1. Cu2NiPdPt8 (I4/mcm): ML-r2SCAN Drude plasma frequency 4.8 eV
2. OsMo₆Si (P4/nbm, no. 125): ML-r2SCAN Drude plasma frequency 4.1 eV
3. HfNb3In2C2 (P3m1): ML-r2SCAN Drude plasma frequency 3.5 eV
4. Cr2Sn2PdPt3 (P-31m): ML-r2SCAN Drude plasma frequency 3.8 eV